ML-r2SCAN gives Zn2GaSb (space group Pmm2) a −ε$_{1}$/ε$_{2}$ at 633 nm of 0.29.
ML-r2SCAN+rVV10 predicts that Cs3Ag2Cl7 (space group P1) has a −ε$_{1}$/ε$_{2}$ at 633 nm of 0.14.
ML-r2SCAN predicts that Sc$_{5}$Pd$_{4}$Ga (space group P4/mmm, #123) has a −ε$_{1}$/ε$_{2}$ at 633 nm of 0.51.
ML-r2SCAN gives BaAu$_{2}$In$_{2}$ (space group Pnma, #62) a −ε$_{1}$/ε$_{2}$ at 633 nm of 0.71.